{"formula": "GeO5Te", "sg": "P21", "case": "Ge–Te exchange defect, charge: 0", "xc": "ML-r²SCAN", "E_f (close antisite pair) [eV]": 1.86}
{"formula": "Ca6O8Pt", "sg": "Fm-3m", "case": "evaluated at temperature T = 300 K", "xc": "ML-r²SCAN", "isotopically pure lattice thermal conductivity [W/(m K)]": 10.7}